Estimates, from a fitted model

Columns: ML-estimated band gap [eV]; ML-estimated energy of formation [eV/atom]; ML-estimated Young's modulus [GPa]; ML-estimated thermal conductivity k [W/m·K]
Ag1 Co1 Cs2 S4, 1.5 -0.81 25.0 0.76
Fd-3m Al0.5Lu1.5CdS4, 2.7 -1.68 74 1.98
Ca1 Ni3 O12 Ti4, 2.2 -2.71 265 2.90
Ge0.1Te0.2Pb0.8Se0.9, 0.46 -0.42 43.4 0.450
Mn1 N4 Si2 Zn1, 3.8 -1.03 252 11.5
Hg1 Ni1 Se1 Te1, 0.35 -0.24 45.9 2.31
La3S6Bi, 1.5 -1.91 81 0.83
Ba1 Ge1 Na2 Te4, 1.4 -0.98 24.9 0.82
In0.79Ga0.21As, 0.53 -0.30 78 8.5
Rb1 Te2 Yb1, 1.6 -1.50 39.8 1.21
EuZnGe2Bi4Se11, 0.9 -0.59 46.7 0.55
Bi1 La1 Mg1 O4, 3.2 -2.65 135 1.94
BaGd1.85Sm0.15S4, 2.8 -2.40 80 1.18
In0.7Ga1.3HgSe4, 1.8 -0.59 49.6 1.01
GdBiSeSO, 0.58 -1.79 80 1.31
Zr0.8Pt0.2ZnF6, 4.7 -3.15 56 1.80
Al2 Fe6 O8 Pt1 (Fm-3m), 1.6 -1.93 180 4.12
CP2.98V0.02N4Cl7, 3.6 -0.47 12.7 1.80